formula  symmetry  system  theory  remark  result
Ca2ZrO4  Pbca  (210) surface  ML-r²SCAN  -  surface energy σ 1.13 J/m^2
TaTi$_{3}$Co$_{12}$Si$_{2}$Pt$_{6}$  R$\bar{3}$m, #166  -  ML-r²SCAN  -  free-carrier plasma frequency 2.21 eV
NaNbO3  P63/mmc  neutral Nb vacancy, Nb-rich  ML-r²SCAN  -  defect formation enthalpy ΔH$_{f}$ 13.67 eV
SiSn$_{4}$Pt$_{3}$Se$_{2}$S$_{3}$  Pmc2$_{1}$, #26  -  ML-r²SCANh  without LO-TO splitting  highest-frequency Γ mode without LO–TO splitting 459 cm^-1
V2Ru3Be  P4/mmm  (110) surface  ML-RPBE  -  E$_{ads}$(H) from RPBE -0.74 eV
ZnInGaB$_{2}$O$_{7}$  R$\bar{3}$, #148  (02$\bar{2}$1) face, from the bulk band edges  ML-r²SCAN+U  -  E$_{vac}$ − E$_{VBM}$ 7.90 eV
Ba$_{4}$O$_{2}$S$_{5}$Se$_{3}$  P2/c, #13  -  ML-r²SCAN and r²SCAN+rVV10  -  static k value 11.1
ScAlF$_{6}$  Fm$\bar{3}$m, #225  (100) face, from the bulk band edges  ML-r²SCAN+U  -  E$_{vac}$ − E$_{VBM}$ 11.26 eV
CsMoO$_{2}$F  P3$_{1}$21, #152  -  ML-LDA  -  E$_{f}$ -2.38 eV per atom
Nb$_{3}$As  Pm$\bar{3}$n, #223  (211) face  ML-r²SCAN  -  E$_{vac}$ − E$_{F}$ 3.73 eV
ErPdSb  F$\bar{4}$3m, #216  -  ML-r²SCAN and HSE06  -  electronic part of the relative permittivity (ε$_{el}$) 14.5
Ga$_{0.875}$In$_{0.125}$Sb/Al$_{0.375}$In$_{0.625}$As, pseudomorphic on InP(001)  -  -  ML-HSE06 + SOC  this method failed a lab check  valence-band offset (first layer minus the second layer) 1.10 eV
glassy Ge$_{40}$Al$_{13}$Se$_{29}$S$_{18}$  -  -  ML-r²SCAN  a learned potential made the glass  static dielectric constant 17.1
V$_{2}$Be$_{5}$B$_{4}$  Fmmm, #69  -  ML-r²SCAN  -  predicted energy gap 0.00 eV
Cr$_{3}$C$_{2}$ (001)/MoC (10$\bar{1}$0) stack  -  -  ML-r²SCAN+rVV10  this method failed a lab check  ideal work of separation 5.89 J/m^2
KTaO3/BiGaO3 on SrTiO3(001)  -  -  an ML model of a dielectric-dependent hybrid + SOC  this method failed a lab check  conduction-band offset (second layer minus the first layer) 0.41 eV
Cu$_{2}$HgSnSe$_{3}$Ti  Cm, #8  V$_\text{Se}$ defect  ML-r²SCAN with HSE06 band edges  further charges may be stable  (0/-1) acceptor level above the valence band 0.74 eV
Ba$_{2}$CaWO$_{6}$ (101) grown on monoclinic Ga$_{2}$O$_{3}$ (100)  -  -  ML-r²SCAN+rVV10 with HSE06 band edges  -  valence-band offset (film minus the substrate) 1.47 eV
In3GaSi2Rh2O13  P21/c  -  ML-r²SCAN+rVV10  -  predicted energy gap 1.47 eV
Sr$_{2}$ThO$_{4}$  Pbam, #55  (110) face  ML-r²SCAN  -  E$_{vac}$ − E$_{VBM}$ 3.59 eV
AgScO2  R-3m  -  ML-r²SCANh  -  electronic part of the relative permittivity (ε$_{el}$) 4.90
fcc Ga  -  Fe as a dilute alloying solute  ML-r²SCAN  -  heat of solution ΔH$_{sol}$ from the pure element 0.26 eV
Mg8Mo3As4RuN4  P-6m2  -  ML-r²SCAN  -  free-carrier plasma frequency 2.62 eV
GePtSe  P2$_{1}$3, #198  (100) face  ML-r²SCAN  -  hydrogen adsorption energy calculated with the r²SCAN functional -0.31 eV
Am$_{3}$SbO$_{3}$  C2/m, #12  -  ML-r²SCAN  -  predicted energy gap 0.00 eV
glassy 37.9In$_{2}$O$_{3}$–40SiO$_{2}$–22.1WO$_{3}$ (mol%)  -  -  ML-r²SCAN with HSE06's shift  a learned potential made the glass; this method failed a lab check  predicted Tauc gap energy E$_{T}$ 3.88 eV
NaLa2Te3S2  P-4m2  -  ML-r²SCAN+rVV10  -  E$_{f}$ -1.63 eV per atom
BaCa$_{2}$MgFe$_{4}$S$_{10}$  P$\bar{1}$, #2  -  ML-HSE06  -  predicted energy gap 2.26 eV
MgIn$_{2}$GeAs$_{4}$  Amm2, #38  -  ML-r²SCAN+rVV10, quasi-harmonic to first order  -  average linear CTE at room temperature (r2SCAN) 5.1 ×10⁻⁶ K⁻¹
Os$_{7}$RhGa$_{8}$  R3, #146  -  ML-r²SCAN, quasi-harmonic to first order  -  average linear CTE at room temperature (r2SCAN) 6.8 ×10⁻⁶ K⁻¹
6H SiC (10$\bar{1}$0) grown on GaSe (0001) (P6$_{3}$/mmc)  -  -  ML-r²SCAN+rVV10 with HSE06 band edges  -  valence-band offset (film minus the substrate) -0.61 eV
Ir  Fm-3m  dilute S solute  ML-r²SCAN  -  heat of solution ΔH$_{sol}$ from the pure element 2.83 eV